Surrogate-model predictions

| formula | functional | remark | ideal work of separation [J/m²] |
|---|---|---|---|
| Pm-3m ThTe (110)/P6_3/mmc Os (0001) | ML-r2SCAN+rVV10 | - | 3.1 |
| Fm-3m Ag (111)/I4/mcm TlInTe2 (110) | ML-r2SCAN+rVV10 | this method failed a lab check: work of separation | 1.05 |
| Pm-3m Sr3SnO(100) on P-1 HfZrO4(101) [baddeleyite (-101)] | ML-r2SCAN+rVV10 | this method failed a lab check: work of separation | 1.37 |
| Cmce Ga (111)/Pnma HfSi (001) | ML-r2SCAN+rVV10 | - | 2.13 |